Rough figures, taken from calculations and perturbed at random

crystal & symmetry & case & functional & remark & result \\
\hline
ZnSe & F$\bar{4}$3m & diffusion of interstitial Ag, zinc-blende, singly positive & approximate DFT (r2SCAN) & - & E$_{mig}$ for 3D diffusion 0.52 eV \\
m-ZrO$_{2}$ & - & defect pair of La incorporated on the Zr sublattice and Hf incorporated on the Zr sublattice & approximate hybrid DFT (HSE06) & - & binding energy ((Hf$_{Zr}$–La$_{Zr}$)[0] from Hf$_{Zr}$[0] + La$_{Zr}$[0], positive if bound) 0.5 eV \\
wurtzite GaN & - & defect pair of Mg incorporated on the Ga sublattice and In incorporated on the Ga sublattice & approximate hybrid DFT (HSE06) & a level of In_Ga–Mg_Ga(0) may be missing & binding energy ((In$_{Ga}$–Mg$_{Ga}$)[0] from In$_{Ga}$[0] + Mg$_{Ga}$[0], positive if bound) -0.07 eV \\
beta-Si$_{3}$N$_{4}$ & - & defect pair of Mg incorporated on the Si sublattice and C incorporated on the N sublattice & approximate hybrid DFT (HSE06) & C_N–Mg_Si can rearrange into a lower defect & binding energy (neutral defects, positive if bound) 1.5 eV \\